Surrogate-model predictions

| Formula | Functional | Remark | Result |
|---|---|---|---|
| Pd (001) on N-terminated tungsten carbide-structured TaN (0001) | estimated r2SCAN+rVV10 | this method has passed no lab check, and failed one on pairs that react | work of separation (WoS) 2.6 J/m² |
| CoB (001)/β-W (100) stack | estimated r2SCAN+rVV10 | - | work of interfacial separation 5.4 J/m² |
| Ti2InN (0001)/CoPt (001) stack | estimated r2SCAN+rVV10 | - | work of interfacial separation 5.8 J/m² |
| Nd2O2Se (0001)/MgO (100) stack | estimated r2SCAN+rVV10 | - | work of interfacial separation 0.8 J/m² |
| La (001) on polar orthorhombic hafnia-structured HfO2 (210) | estimated r2SCAN+rVV10 | this method failed a lab check: a work of adhesion's change between two substrates | work of separation (WoS) 1.7 J/m² |
| Mo (110)/K2SiF6 (110) stack | estimated r2SCAN+rVV10 | this method failed a lab check: work of separation | work of interfacial separation 0.4 J/m² |
| TmTl (111)/InSb (111)A stack | estimated r2SCAN+rVV10 | this method failed a lab check: work of separation | work of interfacial separation 1.8 J/m² |
| Ni3Ge (110)/Lu (0001) stack | estimated r2SCAN+rVV10 | - | work of interfacial separation 4.6 J/m² |